Compound, Symmetry, Case, Method, Remark, Result
K3VO3S, P21/m, N on S's site, ML-r²SCAN with HSE06 band edges, further charges may be stable, charge-state transition level (0/+) referenced to the VBM 0.8 eV
"Bi3Pt on top of a-ZrO2, with 7 O/nm² at the interface", -, -, ML-r²SCAN, a learned potential made the glass; this method failed a lab check, effective workfunction Φ_eff 5.1 eV
HfK4Te4, P42/nmc, -, ML-r²SCAN+rVV10, -, formation energy per atom -1.2 eV/atom
cesium hexafluoroarsenate (CsAsF6), R-3m, missing fluorine atom (v_F), ML-r²SCAN with HSE06 band edges, further charges may be stable, charge-state transition level (0/+) referenced to the VBM 4.3 eV